These calculated values have been blurred a little, so none is exact

Task: estimate the approximate DFT-HSE06 result for the W_{Hf}–Zr_{Hf} pair in m-HfO2.
Answer: double donor level (+2/+1) above Ev 2.96 eV

Task: estimate the approximate DFT-HSE06 result for the Ga_{Ge}–Si_{Ge} pair in tetragonal GeO2.
Answer: donor level (+1/0) above Ev -0.02 eV

Q: What does approximate DFT-HSE06 give for the Si_{Ga}–V_{O} pair in beta-Ga2O3 (remark: Si_Ga–v_O(+3) has rearranged away from the named sites)?
A: The transition level (+3/+1) above Ev is 2.99 eV.

Q: What does approximate DFT-HSE06 give for the Y_{Hf}–Y_{Hf} pair in hafnon (HfSiO4)?
A: The double acceptor level (-1/-2) above Ev is 0.86 eV.